Within ML-r2SCAN+rVV10 with HSE06 band edges, the face-centered cubic Pd(100)/cubic NaCl(100) interface, fit 2 (remark: this method failed a lab check) is found to have an E_c − E_F at the interface of 2.6 eV.

Within ML-r2SCAN+rVV10 with HSE06 band edges, the hexagonal Hf2S(10-12)/trigonal Se(10-10) interface (remark: this method failed a lab check) is found to have an E_c − E_F at the interface of 1.2 eV.

the cubic Mo3Ga(100)/Pb2TmBi2(110) (Ibam) interface was studied in ML-r2SCAN+rVV10 with HSE06 band edges (remark: this method failed a lab check; 4f levels left out), where its E_c − E_F at the interface equals 0.3 eV.

the cubic YMg(110)/rhombohedral ZnTiO3(01-12) interface, fit 3 was studied in ML-r2SCAN+rVV10 with HSE06 band edges (remark: this method failed a lab check), where its E_c − E_F at the interface equals 0.7 eV.

R-3c Ti2O3(0001) on R-3m GeSb2Te4(0001) was studied in ML-r2SCAN+rVV10 with HSE06 band edges (remark: this method failed a lab check), where its E_c − E_F at the interface equals -0.3 eV.

Fm-3m VN(100) on I-43d Bi4Si3O12(100) was studied in ML-r2SCAN+rVV10 with HSE06 band edges (remark: this method failed a lab check), where its E_c − E_F at the interface equals 1.8 eV.

the cubic AcH2(111)/hexagonal BN(0001) interface was studied in ML-r2SCAN+rVV10 with HSE06 band edges (remark: this method failed a lab check), where its E_c − E_F at the interface equals 0.8 eV.

the face-centered cubic Al(100)/cubic LaAlO3(100) interface, fit 2 was studied in ML-r2SCAN+rVV10 with HSE06 band edges (remark: this method failed a lab check), where its E_c − E_F at the interface equals 0.7 eV.